Estimates, from a fitted model

# ML-estimated heat of formation [eV/atom]; ML-estimated thermal conductivity λ [W/(m K)]; ML-estimated bulk modulus [GPa]; ML-estimated mean atomic volume [Å³ per atom]
Mn7GeO12 = -2.0 4.2 174 10.29
CaBeGa₂H₁₀ = -0.13 2.5 20.1 11.04
Mg₅As₃ = -0.75 4.2 52 23.1
LiAs₃ = -0.27 3.8 30.0 22.4
CuSF8 = -1.9 1.5 12.7 13.62
orthorhombic ruthenium tetrabromide (Cmmm) = -0.39 1.4 11.9 29.1
orthorhombic MgP (Pnma) = -0.68 3.7 63 19.61
Au5I7 = -0.05 0.61 16.0 33.9
rhombohedral KInI₄ (R3c) = -1.0 0.40 9.5 44.9
Cd₂NI = -0.18 2.4 57 23.0
CuAu₂ = -0.05 220 166 15.35
Be3P2 = -0.49 20 98 12.79
ordered ScSe₀.₅S₂.₅ = -1.5 3.2 47.5 20.4
Al₁₁EuIr₃ = -0.66 12 122 16.89
Tb₅As₃ = -1.4 3.8 77 24.8
monoclinic Mn₅Co (C2/m) = -0.08 14 116 12.48
Er₃Au₂ = -0.76 4.9 82 24.3
LaNd₃Al₆S₁₅ = -1.8 1.0 70 21.0
K₂Fe₃Se₄O₁₂ = -1.4 2.4 38.0 15.02
CuKSe2 = -0.67 1.1 23.1 25.6
tetragonal Sr₂NiWSe₆ (I4/m) = -1.1 0.74 53 23.7
Rh₃Pt = -0.02 120 271 14.05
TeAs₂ = -0.06 1.8 45.8 25.0
Y2OCl4 = -3.0 1.5 43.0 22.2